Estimated by a model fitted to DFT

| compound | method | remark | ideal work of separation [J/m²] |
|---|---|---|---|
| SrSn2As2(0001)/vanadium monoboride (111) interface | ML-estimated r2SCAN+rVV10 | - | 1.28 |
| Fm-3m GeTe(110) on F-43m ZnTe(100) | ML-estimated r2SCAN+rVV10 | - | 0.41 |
| yttrium diboride (11-20)/BaMg2Sb2(10-11) interface | ML-estimated r2SCAN+rVV10 | this method failed a lab check: work of separation | 1.39 |
| Fm-3m Ir(110) on P213 FeSi(110) | ML-estimated r2SCAN+rVV10 | this method failed a lab check: work of separation | 5.04 |
| Ba2HfS4(001)/gold(I) iodide (001) interface | ML-estimated r2SCAN+rVV10 | - | 0.28 |
| vanadium(111)/thorium(100) interface | ML-estimated r2SCAN+rVV10 | - | 3.2 |
| Fm-3m Co2FeAl(111) on P63/mmc Zr(0001) | ML-estimated r2SCAN+rVV10 | - | 4.66 |
| I4/m Ti4O5(100) on P63/mmc Dy(10-10) | ML-estimated r2SCAN+rVV10 | - | 2.79 |
| silver indium selenide (103)/cubic germanium telluride (110) interface | ML-estimated r2SCAN+rVV10 | - | 0.43 |
| magnesium diboride (10-10)/zirconium silicate (110) interface | ML-estimated r2SCAN+rVV10 | this method failed a lab check: work of separation | 1.8 |
| C2/m TiO(20-1) on Fm-3m Co(100) | ML-estimated r2SCAN+rVV10 | - | 3.45 |
| R-3m NaErS2(0001) on P4/nmm AgLaOS(001) | ML-estimated r2SCAN+rVV10 | - | 1.16 |